| formula | space group | functional | result |
|---|---|---|---|
| CaBiIrO$_6$ (calcium bismuth iridium oxide) | P-31c, #163 | ML-r2SCAN | square root of the mean-square Fermi velocity 1.44 ×10⁵ m/s |
| Cs$_2$NaC$_6$N$_9$ | P6$_3$/m, #176 | ML-r2SCAN | stiffness matrix element C$_{13}$ 14 GPa |